Fm-3m Au(100) on I4/mmm WSi2(001) / ML-r2SCAN+rVV10 (remark: this method failed a lab check) / work of separation (WoS) 2.94 J/m²
tetragonal titanium nickel silicide Ti3Ni12Si in P4/mmm, no. 123 / ML-r2SCAN / plasma energy 1.89 eV
BaCaCo4O7 in Pna21, (100) surface, from the bulk band edges / ML-r2SCAN+U / ionisation energy 4.48 eV
Zn(0001) on BeO(10−10) (wurtzite structure) / ML-r2SCAN+rVV10 (remark: this method failed a lab check) / interfacial cleavage energy 0.42 J/m²
KTaxNb1−xO3 (x = 0.75)/BaxPb1−xSnO3 (x = 0.5) interface on a (001) PbZr0.5Hf0.5O3 substrate / an ML model of a dielectric-dependent hybrid + spin-orbit coupling (remark: this method failed a lab check) / VBO (KTa0.75Nb0.25O3 − Ba0.5Pb0.5SnO3) 0.18 eV
Os(0001) on La-ended La2SiO5(010) (X1 oxyorthosilicate structure) / ML-r2SCAN+rVV10 (remark: this method failed a lab check) / interfacial cleavage energy 1.14 J/m²
HfSiS contact to single-layer GaTe / ML-r2SCAN+rVV10 with HSE06 band edges (remark: this method failed a lab check) / n-type SBH 1.14 eV
amorphous Al2O3 covered by TiOs, interfacial oxygen 4.5 nm⁻² / ML-r2SCAN (remark: a learned potential made the glass; this method failed a lab check) / effective work function (EWF) 4.26 eV